Surrogate-model predictions

Calculations on an YGe₃(010)/Ta₂C(011̄1) junction with estimated r2SCAN+rVV10 yield a work per unit area to separate the interface into two free surfaces of 3.2 J m-2.